| Crystal | Space group | Case | Functional | Result |
|---|---|---|---|---|
| (110)-oriented FeNi surface | #221 | - | ML-RPBE | DFT-RPBE adsorption energy E_ads of H -0.43 eV |
| MnSnTe4O12 | P321 | (11-20) surface | an ML model of the study of adsorption in HSE06+D4 (starting from r2SCAN+rVV10's structures) | energy of adsorption of CO from the D4-corrected HSE06 hybrid functional -0.50 eV |
| (101)-oriented MgSb2Si surface | #122 | - | ML-RPBE | DFT-RPBE adsorption energy E_ads of H -0.11 eV |
| (101)-oriented Ba11Bi9O30 surface | #2 | - | ML-BEEF-vdW, on RPBE's structures | H adsorption energy (BEEF-vdW) -1.36 eV |